These calculated values have been blurred a little, so none is exact

The Sr-La pair (Sr_Hf–La_Hf) in HfO2 (Pca21, No. 29) was studied in approximate HSE (remark: the host may rearrange around La_Hf–Sr_Hf(0)), where its (0/-1) defect level above the top of the valence band equals 0.43 eV.